Approximate values from a learned model for real and hypothetical materials (not simulated directly).

Cu<sub>2</sub>MnSr<sub>4</sub>NaF<sub>16</sub> (space group P-1, No. 2)
functional: ML-r²SCAN
33 component of the elastic stiffness tensor in Voigt notation: 107 GPa

HoAsSe<sub>4</sub> (space group Pmc2<sub>1</sub>, No. 26), temperature: 300 K
functional: ML-r²SCAN
lattice thermal conductivity including grain-boundary scattering (100 nm grains): 0.97 W/(m K)

VBaO<sub>3</sub>Br (space group Pnma, No. 62)
functional: ML-r²SCAN
mean energy of the longitudinal polar phonons: 40.7 meV

Fe<sub>29</sub>Th<sub>2</sub>Si<sub>4</sub>B<sub>6</sub> (space group Fm-3m, No. 225)
functional: ML-r²SCAN
formation enthalpy with spin-orbit coupling: -0.16 eV atom⁻¹

Zn<sub>2</sub>In<sub>3</sub>Ca<sub>2</sub> (space group C2/m, No. 12)
functional: ML-r²SCAN
Poisson's coefficient ν: 0.278

TaY<sub>2</sub> (space group Pnma, No. 62)
functional: ML-r²SCAN
ρλ along the most favorable axis: 20.2 ×10⁻¹⁶ Ω m²

Te2Zn (space group P2/m)
functional: ML-r²SCAN
ρλ along the most favorable axis: 72 ×10⁻¹⁶ Ω m²

amorphous Al71W20Zr9 oxide
functional: ML-r2SCAN+rVV10
remark: a learned potential made the glass
average cation coordination: 4.88

Li<sub>3</sub>AlW<sub>2</sub>O<sub>14</sub>As<sub>2</sub> (space group P-1, No. 2)
functional: ML-r²SCAN
normal-incidence reflectance below the band gap: 0.098

monoclinic KBaCaSi₃HO₉ (space group P2, no. 3), H vacancy
functional: ML-r2SCAN with HSE06 band edges
remark: further charges may be stable
(0/-1) CTL below the CBM: 5.08 eV

As<sub>7</sub>Cl<sub>3</sub> (space group P-3, No. 147), H<sub>i</sub> defect
functional: ML-r2SCAN+rVV10 with HSE06 band edges
remark: further charges may be stable
(0/-1) CTL below the CBM: 0.88 eV

As<sub>2</sub>Al (space group P2<sub>1</sub>/m, No. 11)
functional: ML-r²SCAN
Young's modulus: 81 GPa